| Compound | Space group | Method | Hole mass (in the ab plane) [m_e] |
|---|---|---|---|
| ordered K0.25Rb1.75PoO3 | I4/mmm | ML-r2SCAN+rVV10 | 1.1 |
| AgRuTeO6 | P-31c | ML-r2SCAN meta-GGA | 1.9 |